Surrogate-model predictions

Compound & System & Method & Remark & (-1/-3) thermodynamic transition level above the valence band edge [eV] \\
\hline
m-hafnium dioxide & lithium interstitial complexed with carbon on the hafnium site & ML-estimated HSE & shallow levels aren't counted & 4.59 \\